Surrogate-model predictions

We ran ML-r2SCAN+rVV10 on SrRuO₃(010) on top of Re(101̄1) and found that its work of separation is 4.36 J/m2. When FeNi₃(100) on top of Cr₂AlC(0001) is calculated with ML-r2SCAN+rVV10, the work of separation is 6.12 J/m2.